# Neural-network predictions for materials that may not exist

When I-42m Cu2ZnGeS4(001) on F-43m TiPtGe(100) is calculated with ML-r2SCAN+rVV10 with HSE06 band edges, the VBM of the film relative to the substrate is -0.49 eV.
We ran ML-r2SCAN+rVV10 on a neutral vacant Sc site (VSc) in Fr$_2$KScBr$_6$ (Fm$\bar{3}$m, cubic) (Sc-rich conditions) and found that its formation energy is 11.04 eV.